Learned estimates of DFT results for possibly hypothetical materials.

With ML-r²SCAN, we obtain for the AlRh/amorphous HfSiO4 interface (remark: a learned potential made the glass; this method failed a lab check) an EWF of 4.37 eV.